{"compound": "amorphous Si-Nb-Na-Bi-O (cation ratio Si:Nb:Na:Bi = 55:27:11:7)", "method": "ML-r2SCAN+rVV10", "remark": "a learned potential made the glass", "energy of formation [eV atom⁻¹]": -2.79}
{"compound": "Li7Na7O12P2", "space_group": "No. 2", "method": "ML-r2SCAN", "shear modulus [GPa]": 38.3}
{"compound": "TlNpO4", "space_group": "C2/c", "system": "Al on Tl's site", "method": "ML-HSE06", "remark": "further charges may be stable", "acceptor ionization energy (0/-1) [eV]": 2.60}
{"compound": "Nb2GeTe4 in bilayer form", "method": "ML-r2SCAN+rVV10", "remark": "this method failed a lab check", "work of separation [J/m^2]": 0.328}
{"compound": "Na2P3Si3(010) slab", "space_group": "No. 12", "method": "ML-r2SCAN", "valence band maximum below the vacuum level [eV]": 4.20}
{"compound": "ScB2 on InAlP2(001)", "method": "ML-r2SCAN with HSE06 band edges", "remark": "this method failed a lab check", "n-type SBH [eV]": 0.93}
{"compound": "BiCo2GaO5", "space_group": "Aem2", "system": "Co migration by the interstitial mechanism, charge: 2, path: the easiest", "method": "ML-r2SCAN on a learned potential's paths", "diffusion barrier [eV]": 0.77}
{"compound": "AgCl2Rb", "space_group": "No. 63", "method": "ML-r2SCAN+rVV10", "average electron effective mass [m_0]": 0.42}
{"compound": "amorphous arsenic-selenium (22 at.% As and 78 at.% Se)", "method": "ML-r2SCAN+D3", "remark": "a learned potential made the glass", "predicted bandgap energy with band tails omitted [eV]": 1.60}
{"compound": "GeF2", "space_group": "I4/mmm", "method": "ML-r2SCAN+D4", "formation energy per atom [eV atom⁻¹]": -2.07}
{"compound": "C49-TiSi2 on AlGaN2(0001)", "method": "ML-r2SCAN with HSE06 band edges", "remark": "this method failed a lab check", "n-type SBH [eV]": 1.27}
{"compound": "MgNiTe4", "space_group": "No. 12", "method": "ML-r2SCAN+rVV10", "plasma frequency [eV]": 3.59}
{"compound": "MgSSeZn", "space_group": "No. 156", "system": "Tm incorporated on the Zn sublattice (Tm_Zn)", "method": "ML-r2SCAN with HSE06 band edges", "remark": "further charges may be stable; 4f levels left out", "(+1/0) thermodynamic transition level above the valence band edge [eV]": 2.92}
{"compound": "Co3NiP4", "space_group": "No. 6", "method": "ML-r2SCAN", "formation energy per atom [eV atom⁻¹]": -0.50}
{"compound": "CaMg6Cd3GeSe11", "space_group": "P-1", "system": "(100) surface", "method": "ML-r2SCAN+rVV10", "specific surface energy [J/m^2]": 0.48}
{"compound": "As4Ba5Cu6P6Zn2(120) slab", "space_group": "No. 29", "method": "ML-r2SCAN", "ΔE_Cl* (r2SCAN) [eV]": -1.87}
{"compound": "Pt(111) on TaN(10−11) (ε-TaN structure)", "method": "ML-r2SCAN+rVV10", "remark": "this method failed a lab check", "work of separation [J/m^2]": 3.95}
{"compound": "CoO4Sr2(101) slab", "space_group": "No. 62", "system": "from the bulk band edges", "method": "ML-HSE06", "valence band maximum below the vacuum level [eV]": 5.75}
{"compound": "Sm on AlGaAs2(001)", "method": "ML-r2SCAN", "interface energy per unit area [J/m^2]": -3.07}
{"compound": "In0.5Ga0.5As0.5625Sb0.4375/GaSb heterojunction, coherently strained to (001)-oriented GaSb", "method": "ML-HSE06 with spin–orbit coupling", "remark": "this method failed a lab check", "valence band offset (In0.5Ga0.5As0.5625Sb0.4375 relative to GaSb) [eV]": -0.24}
{"compound": "Ba2InLaTe5(110) slab", "space_group": "No. 36", "method": "ML-r2SCAN+rVV10", "valence band maximum below the vacuum level [eV]": 4.85}
{"compound": "LiMnO5Pa", "space_group": "No. 161", "method": "ML-PBEsol+U", "electronic dielectric constant": 7.16}
{"compound": "amorphous Te75Ge13Zn12 oxide", "method": "ML-r2SCAN+rVV10", "remark": "a learned potential made the glass", "elastic modulus (E) [GPa]": 47.8}
{"compound": "W", "space_group": "Im-3m", "system": "dilute Ag solute", "method": "ML-r2SCAN", "impurity solution energy relative to its pure element [eV]": 2.68}
{"compound": "amorphous Hf-Al-Sr-O (cation ratio Hf:Al:Sr = 64:22:14)", "method": "ML-r2SCAN", "remark": "a learned potential made the glass", "ε(0)": 15.7}
{"compound": "Ca2MnHfO6", "space_group": "P21/c", "system": "at 300 K", "method": "ML-r2SCAN+U", "lattice thermal conductivity without isotope scattering [W/mK]": 6.2}
{"compound": "ZnV2O6 (zinc metavanadate)", "space_group": "No. 12", "system": "interstitial H atom (H_i)", "method": "ML-HSE06", "remark": "further charges may be stable", "(+1/0) thermodynamic transition level above the valence band edge [eV]": 2.18}
{"compound": "LaSe on AlN(10-10)", "method": "ML-r2SCAN", "interface energy per unit area [J/m^2]": 1.80}
{"compound": "Ga4Zr5", "space_group": "No. 193", "system": "neutral Ga-site vacancy (V_Ga), under gallium-rich conditions", "method": "ML-r2SCAN", "ΔEf [eV]": 2.27}
{"compound": "CdFLi2O4V", "space_group": "No. 63", "method": "ML-r2SCAN", "static relative permittivity": 9.4}
{"compound": "In0.875Al0.125As/In0.5Al0.5P on InAs0.0625P0.9375(001)", "method": "ML-HSE06 with spin–orbit coupling", "remark": "this method failed a lab check", "valence band offset (In0.875Al0.125As relative to In0.5Al0.5P) [eV]": 0.56}
{"compound": "Ir(111) on N-ended Ta2N(11−21) (ε-Fe2N structure)", "method": "ML-r2SCAN+rVV10", "remark": "this method failed a lab check", "work of separation [J/m^2]": 3.33}